These calculated values have been blurred a little, so none is exact

Task: estimate the approximate HSE result for a defect pair of fluorine substituting for sulfur and titanium substituting for molybdenum in 2H-molybdenum disulfide [P6_3/mmc, #194].
Answer: binding energy Eb (F(S) (q = 0) + Ti(Mo) (q = -1) → (F(S)–Ti(Mo)) (q = -1), positive if bound) 1.42 eV

Task: estimate the approximate HSE result for a defect pair of the germanium vacancy and fluorine at an interstitial site in zinc-blende Si0.5Ge0.5 (an ordered alloy) (remark: v_Ge–F_i can rearrange into a lower defect; v_Ge(0) can rearrange into a lower defect; F_i can rearrange into a lower defect).
Answer: binding energy Eb (V(Ge) (q = 0) + F(i) (q = -1) → (V(Ge)–F(i)) (q = -1), positive if bound) 2.51 eV

Q: What does approximate HSE give for a defect pair of tin substituting for indium and titanium substituting for indium in bixbyite indium oxide [Ia-3, #206]?
A: The binding energy Eb (Fermi level at the host's own trapped hole's level, positive if bound) is -0.25 eV.

Q: What does approximate HSE give for La on Al's site next to a vacancy of O in α-Al2O3 [R-3c]?
A: The binding energy Eb (neutral pair from neutral constituents, positive if bound) is 0.75 eV.

Q: What does approximate HSE give for a defect pair of boron substituting for aluminum and the nitrogen vacancy in 2H-aluminum nitride (remark: B_Al–v_N(-3) can rearrange into a lower defect; B_Al–v_N can rearrange into a lower defect)?
A: The binding energy Eb (n-type limit, EF = Ec, positive if bound) is 0.36 eV.

Task: estimate the approximate HSE result for a defect pair of yttrium substituting for hafnium and hydrogen at an interstitial site in ordered Hf0.5Zr0.5O2 [Pc, #7] (an ordered alloy).
Answer: binding energy Eb (neutral pair from neutral constituents, positive if bound) 4.7 eV

Q: What does approximate HSE give for a defect pair of indium substituting for gallium and sulfur substituting for oxygen in beta-gallium oxide?
A: The binding energy Eb (In(Ga) (q = 0) + S(O) (q = 0) → (In(Ga)–S(O)) (q = 0), positive if bound) is -0.12 eV.

Task: estimate the approximate HSE result for a defect pair of beryllium substituting for gallium and copper substituting for gallium in zinc-blende gallium arsenide [F-43m, #216].
Answer: binding energy Eb (Be(Ga) (q = -1) + Cu(Ga) (q = -1) → (Be(Ga)–Cu(Ga)) (q = -2), positive if bound) -0.2 eV